A fitted model's guesses for known or invented materials (not simulated directly)

Calculations on Y5Sn3 on ZnO(0001) with ML-r2SCAN with HSE06 band edges (remark: this method failed a lab check) yield a φBn of -0.5 eV.
With ML-r2SCAN with HSE06 band edges, we obtain for a Fe₃Sn contact to 4H-SiC(0001) (remark: this method failed a lab check) a φBn of 1.1 eV.
With ML-r2SCAN with HSE06 band edges, we obtain for an YZn contact to GaAs(100) (remark: this method failed a lab check) a φBn of 0.3 eV.
With ML-r2SCAN with HSE06 band edges, we obtain for a TiCu contact to 6H-SiC(0001) (remark: this method failed a lab check) a φBn of 0.9 eV.
With ML-r2SCAN with HSE06 band edges, we obtain for a Ti₃Cu₄ contact to BAs(001) (remark: this method failed a lab check) a φBn of 1.0 eV.
With ML-r2SCAN with HSE06 band edges, we obtain for RuAl on InGaP2(110) (remark: this method failed a lab check) a φBn of 0.9 eV.
Calculations on RhGa on CdTe(110) with ML-r2SCAN with HSE06 band edges (remark: this method failed a lab check) yield a φBn of 0.2 eV.
Calculations on a Sr contact to F-terminated diamond(110) with ML-r2SCAN with HSE06 band edges (remark: this method failed a lab check) yield a φBn of 0.7 eV.
Calculations on a HfRh contact to H-terminated diamond(110) with ML-r2SCAN with HSE06 band edges (remark: this method failed a lab check) yield a φBn of 4.7 eV.
With ML-r2SCAN with HSE06 band edges, we obtain for an IrSi contact to N-terminated diamond(111) (remark: this method failed a lab check) a φBn of 1.3 eV.
With ML-r2SCAN with HSE06 band edges, we obtain for a LaPd₅ contact to 4H-SiC(0001̄) (remark: this method failed a lab check) a φBn of 1.3 eV.
Calculations on Ni3Sn4 on InAlP2(110) with ML-r2SCAN with HSE06 band edges (remark: this method failed a lab check) yield a φBn of 1.2 eV.
Calculations on a Cr₂AlC contact to Ge(111) with ML-r2SCAN with HSE06 band edges (remark: this method failed a lab check) yield a φBn of 0.5 eV.
With ML-r2SCAN with HSE06 band edges, we obtain for a LaPt₂ contact to diamond(100) (remark: this method failed a lab check) a φBn of 4.2 eV.
With ML-r2SCAN with HSE06 band edges, we obtain for PtSn on β-Ga2O3(-201) (remark: this method failed a lab check) a φBn of 0.8 eV.
With ML-r2SCAN with HSE06 band edges, we obtain for a MgEr contact to diamond(100) (remark: this method failed a lab check; 4f levels left out) a φBn of 4.4 eV.
With ML-r2SCAN with HSE06 band edges, we obtain for a TaSi₂ contact to 3C-SiC(110) (remark: this method failed a lab check) a φBn of 0.5 eV.
With ML-r2SCAN with HSE06 band edges, we obtain for Sc3Si5 on 6H-SiC(000-1) (remark: this method failed a lab check) a φBn of 0.9 eV.
With ML-r2SCAN with HSE06 band edges, we obtain for a PtZn contact to ZnTe(110) (remark: this method failed a lab check) a φBn of 1.1 eV.
With ML-r2SCAN with HSE06 band edges, we obtain for a MgAu contact to Ga₂AsSb(001) (remark: this method failed a lab check) a φBn of 0.1 eV.
Calculations on a Co₂Si contact to Si(110), with Se segregated at the interface with ML-r2SCAN with HSE06 band edges (remark: this method failed a lab check) yield a φBn of 0.3 eV.
With ML-r2SCAN with HSE06 band edges, we obtain for a Hf contact to AlN(0001̄) (remark: this method failed a lab check) a φBn of 0.8 eV.
Calculations on ZrOs on Si(110), with segregated Ir with ML-r2SCAN with HSE06 band edges (remark: this method failed a lab check) yield a φBn of 0.5 eV.
Calculations on a PtSn₂ contact to N-terminated diamond(111) with ML-r2SCAN with HSE06 band edges (remark: this method failed a lab check) yield a φBn of 0.6 eV.